Estimated by a model fitted to DFT

At the estimated r2SCAN+rVV10 level, a film of CoGe2 (111) on Ba3SnO (100) shows a W_sep of 1.72 J/m2.